These calculated values have been blurred a little, so none is exact

With approximate HSE06, we obtain for the H interstitial adjacent to substitutional Mg on the Si site in α-quartz SiO2 (remark: Mg_Si–H_i(-3) is lower with its parts further apart; the host may rearrange around Mg_Si–H_i(-3); Mg_Si–H_i(-3) may not be converged) a -1/-3 level below the conduction band minimum of -0.22 eV.

With approximate HSE06, we obtain for a nearest-neighbor pair of substitutional Zn on the Ga sublattice and a Cu_Ga substitution in cubic GaAs a transition level below conduction band (0/-1) of 1.32 eV.

Calculations on interstitial hydrogen beside substitutional scandium on the magnesium sublattice in rock-salt MgO with approximate HSE06 (remark: at or just beyond a band edge in HSE06) yield a CBM-referenced depth of ε(0/-1) of -0.46 eV.

With approximate HSE06, we obtain for B in place of one Be atom next to B at a Be site in wurtzite BeO (remark: the host may rearrange around B_Be–B_Be(-4); B_Be–B_Be(-4) may not be converged; B_Be–B_Be(-6) has rearranged away from the named sites; some electrons of B_Be–B_Be(-6) may be the host's own; B_Be–B_Be(-6) may not be converged) a E_C − ε(-4/-6) of 0.34 eV.

With approximate HSE06, we obtain for the O interstitial as a nearest neighbour of Hf at a site normally held by Y in cubic Y2O3 a E_C − ε(+2/+1) of 5.01 eV.